This document contains no calculations or measurements, only machine-learned estimates of what each named method would give. Some random noise has been added.

For reference, the ML-predicted HSE06 pairing energy (neutral pair from neutral constituents, positive if bound) for arsenic on a lattice site neighboring palladium on a lattice site in diamond-cubic Ge (No. 227) is 1.2 eV.
We consider a Ga_Si-C_i pair in zincblende SiGe (F-43m, no. 216, alloy with ordered site occupancy), for which the ML-predicted HSE06 binding energy of the complex (neutral pair from neutral constituents, energy released on pairing) is 0.44 eV.
The ML-predicted HSE06 number for the pair binding energy (energy released on pairing) for neutral defects of Re on Ge's site next to Y on Si's site in zinc-blende SiGe (F-43m, an ordered alloy) is 2.05 eV.
Note that the ML-predicted HSE06 E_bind (neutral defects, positive = bound) for substitutional cobalt complexed with oxygen at an interstitial site in silicon is 0.4 eV.
In ML-predicted HSE06, the binding energy (> 0 is attractive) for neutral pair from neutral constituents associated with As at a substitutional site complexed with Y at a substitutional site in Ge is about 1.8 eV.
The ML-predicted HSE06 capture energy (drop in energy on adding one neutral interstitial to the neutral cluster) for the copper interstitial held at the Ga3V cluster in diamond-cubic Ge (Fd-3m) is 3.0 eV.
[ML-predicted HSE06] The trapping energy (energy released when the neutral cluster binds one more neutral interstitial) for interstitial sulfur bound to a vacancy whose nearest neighbours include two C in silicon-I is 4.5 eV.
As for substitutional platinum complexed with the sodium interstitial in diamond cubic silicon, the binding energy of the complex (neutral defects, positive = bound) with ML-predicted HSE06 comes out at 1.3 eV.
The ML-predicted HSE06 functional places the pair binding energy for neutral pair from neutral constituents (isolated defects minus complex) for a vacant Si site neighboring a Fe interstitial defect in zinc blende Si<sub>0.5</sub>Ge<sub>0.5</sub> (F-43m, modeled as an ordered alloy) at 2.79 eV.
The ML-predicted HSE06 prediction for the pairing energy (neutral defects, > 0 is attractive) of chromium incorporated on the silicon sublattice adjacent to arsenic incorporated on the germanium sublattice in zinc blende SiGe (F-43m, ordered alloy structure) is about 1.8 eV.
The ML-predicted HSE06 data give the binding energy (positive if they attract) (between neutral defects) for a Mn$_\text{i}$-Cd$_\text{Ge}$ pair in zinc-blende SiGe (F-43m, ordered mixed crystal) as 1.70 eV.
For the binding energy (positive if they attract) (between neutral defects) for the gallium–strontium complex (Ga_Ge–Sr_Ge) in α-germanium, the ML-predicted HSE06 value is 0.9 eV.
For the binding energy of the complex for neutral defects (isolated defects minus complex) for an interstitial Sc atom paired with an interstitial Hf atom in diamond cubic silicon, the ML-predicted HSE06 value is about 1.83 eV.
The ML-predicted HSE06 data give the association energy (neutral defects, positive if bound) for the W-Se pair ($\mathrm{W_{i}}$–$\mathrm{Se_{Si}}$) in zincblende SiGe (F-43m, no. 216, an ordered alloy) as 0.44 eV.
We consider the complex formed when an interstitial zinc atom joins the vacancy-dopant cluster As4V in diamond-cubic Ge (No. 227), for which the ML-predicted HSE06 trapping energy (energy released when the neutral cluster binds one more neutral interstitial) is about 3.73 eV.
Entry for Ru on Si's site next to vanadium on Si's site in zinc-blende SiGe (F-43m, an ordered alloy): ML-predicted HSE06 binding energy (positive if they attract) (between neutral defects) = 1.43 eV.
